Estimates, from a fitted model

Each compound, then its ML-estimated band gap [electron-volts]
Ga0.1B0.9 = 1.9
KMn6Si4BiS16 = 2.0
CaTiTeO6 = 3.4
CdGa2SeO3 = 2.9
BaAlSi4O10 [P4/ncc] = 7.4
Ba2TiMoO6 = 0.73
KSrTa2O6F = 4.0
Ba3Se4 = 1.8
LiCaSb = 1.4
NaW0.06Sb0.94O3 = 3.7
Yb0.8Y0.2H3 = 1.8
YTiPO5 = 3.1
ZnSi0.9Sn0.1P2 = 2.1
In0.25Tl0.75N = 0.61
SrIn2Ge4Rh4 = 0.42
Cs0.02Rb1.98Ge2I3Br3 = 2.0
I3N = 1.6
AlP0.47As0.53 = 2.2
TiZn3O5 = 3.3
RbTlZrS3 = 1.8
VAg0.06Cu2.94S4 = 1.4
OsInS = 0.75
LiSc0.94Al0.06S2 [R-3m] = 2.9
Ca2Dy2Bi2I2O7 = 2.6
BaBeTlAsS5 = 2.5
Ca0.02Sr0.98Te = 3.6
HgBr0.94I0.06Cl = 3.4
HfCu2TeSe5 = 1.0
CuAl0.3Ga0.7Te2 = 1.5
CdCoSnS4 = 1.5
FRhS = 1.5
rubidium tribromide = 2.4